ML-r2SCAN+U and HSE06 gives Mg2FeF6 (P42/mnm, #136) an ionic permittivity of 3.44.